Properties predicted by machine learning for real and hypothetical materials (not simulated directly)

ML-r2SCAN meta-GGA run on ScNi5Pt6 (space group Cmmm) finished: formation energy = -0.38 eV/atom
ML-r2SCAN+rVV10 run on Ga₃Bi₅Se (gallium bismuth selenide) (space group P2/m) finished: formation energy = -0.06 eV/atom
ML-r2SCAN meta-GGA run on MgInSi (magnesium indium silicide) (space group P3̄m1) finished: formation energy = 0.04 eV/atom
ML-r2SCAN+rVV10 run on Ba₂SrCo₃Ni₆Au₆ (space group P2/m) finished: formation energy = -0.18 eV/atom